Surrogate-model predictions

Crystal & Functional & Ideal work of separation [J/m^2] \\
\hline
orthorhombic Ni3B(001)/tetragonal Y2BiO2(001) interface & ML-estimated r2SCAN+rVV10 & 3.18 \\
kagome CoSn(10-10)/hexagonal Y5Ge3(10-10) interface & ML-estimated r2SCAN+rVV10 & 2.6 \\